Learned estimates of DFT results for real and hypothetical materials

ML-r2SCAN predicts that bismuth manganese indium sulfide (BiMnIn2S6) (P-1) has an electronic permittivity by r2SCAN of 9.6.
ML-HSE06 gives SrMg30MnO32 (P4/mmm) an electronic permittivity of 3.02.
ML-HSE06 predicts that InGaSb2As2P2O16 (C2/m) has an electronic permittivity of 3.31.
ML-r²SCAN and r²SCAN+rVV10 gives CuGa2AsRb2 (I-4m2) an electronic permittivity of 12.3.
ML-r2SCAN gives bismuth yttrium oxide (BiYO3) (Cm) an electronic permittivity by r2SCAN of 4.33.
ML-r2SCAN gives terbium osmium oxide (Tb3OsO7) (Cmcm) an electronic permittivity of 5.33.
ML-r2SCAN predicts that lanthanum magnesium sulfide (La2MgS4) (Fd-3m) has an electronic permittivity by r2SCAN of 4.94.
ML-r2SCAN gives NaGaSiO4 (P6_3) an electronic permittivity by r2SCAN of 2.53.
ML-r²SCAN+U and HSE06 gives Sr3LaSbO6 (C2/c) an electronic permittivity of 3.98.
ML-HSE06 predicts that potassium scandium zirconium oxide (KScZrO4) (P-42_1m) has an electronic permittivity of 3.48.
ML-r2SCAN gives Cs2HfTi3GeS2O9 (P-1) an electronic permittivity of 3.77.
ML-r²SCANh gives Ge2Si (P4_32_12) an electronic permittivity of 17.1.
ML-r2SCAN predicts that barium scandium tantalum sulfide (Ba2ScTaS6) (Fm-3m) has an electronic permittivity of 9.4.
ML-r2SCAN predicts that GaNHCl (P-1) has an electronic permittivity by r2SCAN of 3.14.
ML-r²SCAN+U+rVV10 and HSE06 predicts that rubidium silver chloride (RbAgCl3) (C2) has an electronic permittivity of 5.08.
ML-HSE06 gives lithium copper hydride (Li2CuH3) (C2/c) an electronic permittivity of 4.82.